Estimates, from a fitted model

Columns: ML-estimated lattice part of the thermal conductivity [W/(m K)]; ML-estimated Debye temperature θ_D [kelvins]
Ge0.9405Si0.0495Ti0.02Te is 1.41 213
YbMg2Zn2 is 3.10 257
Pd7S1.94Te0.06 is 1.19 232
Ta7As8Ru6 is 4.91 278
AgIn0.67Al0.33Te2 is 0.93 165
K3Hf3Sb4 is 1.57 166
YbBe2Sb2 is 6.5 260
MgTl2Ge2Se4S2 is 0.71 171